Learned estimates of DFT results for possibly hypothetical materials (not calculations):

SiO2–BaO–Na2O glass (63.4 mol% SiO2, 29 mol% BaO, 7.5 mol% Na2O) by ML-r2SCAN+rVV10 (remark: a learned potential made the glass) => Young's modulus 52.8 GPa
Ir(001) deposited on 4H-structured SiC(11−20) by ML-r2SCAN+rVV10 with HSE06 band edges => electron barrier 1.78 eV
amorphous HfO2 with a Pd3Hf overlayer by ML-r2SCAN (remark: a learned potential made the glass) => unrelaxed work of separation 1.91 J/m²
Sr2YRuO6 (I4/m) by ML-r2SCAN+U => hole mass 3.3 m_e